Neural-network predictions for materials that may not exist (not first-principles results).

At the ML-r²SCAN level, the B–Zn exchange defect in tetragonal Te2ZnBS4 in I-4 (charge: 0) shows a site-exchange energy for two neighboring atoms of 0.7 eV. At the ML-r2SCAN+rVV10 with HSE06 band edges level, Pb(111) on a SrMoO4(112) substrate shows an electron barrier height of 1.0 eV. According to ML-r²SCAN, the (10-10) facet of Pb5Na4K6O15 in No. 193 (from the bulk band edges) has an ionization potential (IP) of 4.5 eV. At the ML-r2SCAN+U level, Ca6CrRu2O12 in C2/m shows an estimated bandgap energy of 0.0 eV. At the ML-r2SCAN with HSE06 band edges level, Ni on Bi's site in Bi3Ir8Sb5Se6S2 in R3 (in the growth that favours it most) (remark: further charges may be stable) shows a midgap formation energy of 2.1 eV. At the ML-r2SCAN+D4 level, the (230) surface of BaNi3Se4 in Pc shows a surface energy of 0.5 J/m². At the ML-r2SCANh level, Bi2O2(TeO3) in Aem2 shows a clamped-ion dielectric permittivity ε(∞) of 4.9. According to ML-RPBE, the (1 0 0) facet of TiSi2O2SeS in No. 62 has a nitrogen adsorption energy calculated with the RPBE functional of 1.0 eV. At the ML-r2SCAN+D3 level, amorphous Se-Sb-Ge (29 at.% Sb and 15 at.% Ge, balance Se) (remark: a learned potential made the glass) shows a formation energy per atom of -0.2 eV atom⁻¹. According to ML-HSE06, amorphous S-Ge-Sb (14 at.% Ge and 7 at.% Sb, balance S) (remark: a learned potential made the glass) has an estimated electronic band gap ignoring tail states of 2.8 eV. At the ML-r2SCAN and HSE06 level, AlGa2AsSe3 in No. 1 shows a total (electronic + ionic) dielectric constant of 10. At the ML-r²SCAN level, the (2 0 1) facet of Mo2MgSi2 in No. 127 shows a surface energy of 2.1 J/m². At the ML-r²SCAN level, amorphous S76Sr24 oxynitride with 37% N (remark: a learned potential made the glass) shows an estimated Eg (with band tails) of 3.1 eV. At the ML-r²SCAN level, LaAs5O12 in No. 166 shows a CBM effective mass of 2.0 m0. According to ML-r²SCAN, Zr6Hf9Si5C10 in No. 156 has a shear modulus of 133 GPa. At the ML-r²SCAN level, the (0001) surface of Zr3C2Si2 in R-3m shows a workfunction of 5.1 eV. According to ML-r2SCAN+rVV10, C12H18Cl3NO2Si2Ti in P-1 has a shear modulus of 5 GPa. According to ML-HSE06, ScTlRb2F6 in No. 148 has a clamped-ion dielectric permittivity ε(∞) of 2.3. At the ML-r²SCAN level, Dy8Ru5C12 in C2/m shows a compression modulus of 148 GPa. At the ML-r²SCAN level, Nd6N3S4Br in No. 62 shows a hole eff. mass of 2.6 m0. At the ML-DD-RSH-CAM level, Cr on Mo's site in ZnMoO4 in P2/c (remark: further charges may be stable) shows an E(0/-) - E_VBM of 2.0 eV. According to ML-r²SCAN, a neutral Zn vacancy in Pt3ZnAl4 in Im-3m (Zn-rich) has a formation energy of -0.5 eV. According to ML-r2SCAN+rVV10, Sn2Ga18K3N15O9 in No. 121 has a shear modulus of 52 GPa. At the ML-HSE06 level, Ca2Mg2CrN4 in No. 194 shows a clamped-ion dielectric permittivity ε(∞) of 6.0. According to an ML model of a dielectric-dependent hybrid + SOC, β-Al1.5Ga0.5O3/β-Al1.25Ga0.75O3 on β-Al1.5In0.5O3(−201) (remark: this method failed a lab check) has a CBO (second layer − the first layer) of -0.2 eV. At the ML-HSE06 level, CoGa8Al3Y5 in No. 63 shows an estimated bandgap energy of 0.0 eV. According to ML-r²SCAN, a film of MoTl on amorphous HfO2 (remark: a learned potential made the glass) has a W_sep (unrelaxed) of 0.5 J/m². According to an ML model of the study of a defect (r2SCAN, against HSE06's band edges), Ga-site Zn (ZnGa) in GaAs in No. 186 (remark: further charges may be stable) has a defect formation energy for a midgap Fermi level, minimized over the allowed atomic chemical potentials of -0.3 eV. According to ML-r2SCAN+rVV10 with HSE06 band edges, Cd-site Li (LiCd) in ordered Mg0.75Cd0.25Te in No. 215 (remark: further charges may be stable) has an E(0/-) - E_VBM of 0.5 eV. At the ML-HSE06 level, Cd2FeV2O8 in No. 2 shows an estimated bandgap energy of 2.3 eV. At the ML-r2SCAN+rVV10 level, ZnBrCl in No. 36 shows a CBM effective mass of 0.4 m0. At the ML-r2SCAN with HSE06 band edges level, Ca5Au2 on H-terminated diamond(001) (remark: this method failed a lab check) shows an electron barrier height of 3.5 eV.